A fitted model's guesses for materials that may not exist

[ML-r2SCAN] Ac2Hg3O6 (C2/m): hole polaron binding energy = 162 meV
[ML-r2SCAN] TaMo₂C (P6₃/mmc, No. 194), neutral V_C: change in total supercell magnetisation on introducing a vacancy = -0.002 μB
[ML-r2SCAN shifted to the HSE06 gap] BaCaCu(PSe4)2 (P-1): photovoltaic efficiency limit of a 0.5 μm film from direct optical transitions = 26.7 %
[ML-r2SCAN+rVV10 and r2SCAN] KGeAs (P6₃mc, No. 186): electron effective mass including polaronic renormalisation = 0.144 m₀
[ML-r2SCAN shifted to the HSE06 gap] UCuPb₂S₅ (Cmc2₁, No. 36): n(589 nm) = 3.46
[ML-r2SCAN] Al₄Bi₂BeO₁₂ (I4/m, No. 87): phonon contribution to the Helmholtz free energy (T = 100 K) = 81.6 meV atom⁻¹
[ML-r2SCAN] Rh₃Pt₄Sn₄CuY₂ (P4mm, No. 99): intensity reflection coefficient at 650 nm = 55.3 %
[ML-r2SCAN+rVV10] NiPt₂Si (R3m, No. 160): volume = 13.5 Å3/atom